Estimated by a model fitted to DFT

Hf(0001) on SrMoO4(112) (scheelite structure); surrogate r²SCAN+rVV10 (remark: this method failed a lab check: a work of adhesion's change between two substrates); work of separation: 2.45 J/m²
I4/mcm V5Si3(110) on Pm-3m YZn(100); surrogate r²SCAN+rVV10; work of separation: 3.41 J/m²